Machine-learning estimates, not calculations

compound; symmetry; case; method; remark; E(+2/+1) − E_VBM [eV]
θ-Al2O3; C2/m; single Ta atom replacing Al adjacent to Ti substituting for Al; surrogate HSE06; shallow levels aren't counted; 3.78